Re: ML-estimated Debye temperature of Bi₂Sr₂Eu
It's 170 K.